{"formula": "AgFeSc2", "sg": "P4/mmm, #123", "case": "neutral iron vacancy (V_Fe), Fe-rich", "xc": "ML-r²SCAN", "defect formation energy [eV]": 0.66}
{"formula": "Ag2La3N3", "sg": "P2/m, #10", "xc": "ML-r²SCAN", "bulk modulus B [GPa]": 91}
{"formula": "Rh3Pd40Sn11TaY7", "sg": "Cm, #8", "xc": "ML-r²SCAN", "bulk modulus B [GPa]": 146}
{"formula": "GaAs covered by a-La0.8Dy0.2O1.5", "xc": "ML-r²SCAN with hybrid band edges", "remark": "a learned potential made the glass; this method failed a lab check; 4f levels left out", "conduction-edge offset (La0.8Dy0.2O1.5 minus GaAs) [eV]": 1.90}
{"formula": "amorphous Ge34Ta19As10Te37", "xc": "ML-HSE", "remark": "a learned potential made the glass", "predicted band gap (tail states excluded) [eV]": 1.63}
{"formula": "Mo2Y2Si2C", "sg": "C2/m, #12", "xc": "ML-r²SCAN", "room-temperature resistivity [μΩ cm]": 43.7}
{"formula": "Ba4TeS3(20-1) slab", "sg": "P21/m, #11", "xc": "ML-r²SCAN+rVV10", "ionisation energy [eV]": 4.27}
{"formula": "InBa6Ge2", "sg": "Immm, #71", "xc": "ML-r²SCAN", "bulk modulus B [GPa]": 19.0}
{"formula": "AgNiAlBr6", "sg": "R3", "case": "(0001) surface", "xc": "ML-r²SCAN+rVV10", "ionisation energy [eV]": 6.63}
{"formula": "Zn (0001) on a HfO2 (100) (polar orthorhombic hafnia type) substrate", "xc": "ML-r²SCAN+rVV10", "remark": "this method failed a lab check", "work of separation W_sep [J m-2]": 0.53}
{"formula": "Na2PbC2O6(02-21) slab", "sg": "R-3, #148", "xc": "ML-r²SCAN", "surface energy γ [J m-2]": 0.34}
{"formula": "Hf5Al7Co4Pt10", "sg": "P-4m2", "xc": "ML-HSE", "predicted bandgap [eV]": 0.00}
{"formula": "BeZrP2", "sg": "I-42d, #122", "case": "phosphorus vacancy (V_P)", "xc": "ML-r²SCAN with HSE06 band edges", "remark": "further charges may be stable", "transition level ε(+1/0) measured from the VBM [eV]": 1.04}
{"formula": "Zn2CuSc2", "sg": "C2/m, #12", "xc": "ML-r²SCAN", "heat of formation [eV/atom]": -0.30}
{"formula": "I-42d CdSnP2(110) on I-42d CuGaSe2(110)", "xc": "ML-r²SCAN+rVV10 with HSE06 band edges", "barrier height for holes going from CdSnP2 to CuGaSe2 [eV]": -0.12}
{"formula": "RhSn on GaAs(001)", "xc": "ML-r²SCAN", "specific interface energy γ_i [J m-2]": 0.95}
{"formula": "Ir2CoLa2", "sg": "Immm, #71", "xc": "ML-r²SCAN", "shear modulus μ [GPa]": 23.6}
{"formula": "Cu5Co3", "sg": "Pmmm, #47", "xc": "ML-r²SCAN", "Drude plasma energy ħΩ_p [eV]": 6.15}
{"formula": "AlGaSb2 (001)–NiAs2 interface", "xc": "ML-r²SCAN with HSE06 band edges", "remark": "this method failed a lab check", "n-type Schottky barrier [eV]": 0.58}
{"formula": "Ga8Mg3La3", "sg": "Immm, #71", "xc": "ML-r²SCAN", "Drude plasma energy ħΩ_p [eV]": 3.12}
{"formula": "Zn18Al3CrO24", "sg": "P-31m", "xc": "ML-r²SCAN+U", "bulk modulus B [GPa]": 179}
{"formula": "ZnTe", "case": "tellurium on the zinc site (Te_Zn)", "xc": "ML-r²SCAN with HSE06 band edges", "remark": "further charges may be stable", "transition level ε(+1/0) measured from the VBM [eV]": 0.57}
{"formula": "Cu6Ge2AsS10(10-12) slab", "sg": "P63/m, #176", "xc": "ML-r²SCAN", "electron work function [eV]": 5.58}
{"formula": "Mg4Na3RbF12", "sg": "Im-3, #204", "xc": "ML-r²SCAN", "electron effective mass m* [m_e]": 0.55}